Estimates, from a fitted model

Columns: ML-estimated band gap [eV]; ML-estimated shear modulus [gigapascals]; ML-estimated heat of formation [eV/atom]; ML-estimated volume per atom [Å³]
Sb2Pd(SO3)4, 2.4, 12.2, -1.3, 15.3
Ca₄Pb₃BiO₁₂ (calcium lead bismuth oxide), 2.3, 54, -2.0, 13.8
MnNiF₆ (manganese nickel fluoride) [R3̄, #148], 2.8, 37.8, -2.4, 11.7
Te₀.₂₂Se₀.₇₈, 1.4, 12.4, -0.01, 28
AlP0.94As0.06O4 [P3121], 8.0, 31.8, -3.0, 12.8
Sn₃Na₂C₃O₉F₂, 3.8, 18.9, -1.8, 13.8
K0.2Rb0.8Br, 6.8, 6.8, -2.0, 40
Na2ZnSn0.44Si0.56Te4, 1.2, 9.7, -0.63, 29
BaK₂Ge₀.₈₅Si₀.₁₅S₄, 3.7, 13.6, -1.5, 27
K₂Gd₄Ag₄Se₉ (potassium gadolinium silver selenide), 1.7, 22.1, -1.4, 26
Ca2ZnP2, 1.8, 37.9, -1.1, 22
Ca₂Si₀.₉₈Re₀.₀₂O₄, 4.9, 54, -3.4, 13.0
Mg₀.₁₈Co₂.₈₂BVO₇, 2.2, 49.1, -2.0, 10.7
Si₀.₉₅Ge₀.₀₅O₂, 8.2, 43.3, -3.1, 12.9
P2S2O9, 6.0, 22.4, -1.8, 13.0
BaIn₄Se₇ (barium indium selenide), 2.1, 16.3, -0.9, 29